compound & space group & system & theory & 50% thermal conductivity accumulation frequency [cm⁻¹] \\
\hline
YLaBaP$_{2}$O$_{9}$ & #148 & temperature: 300 K & ML-DFT (r2SCAN) & 50.8 \\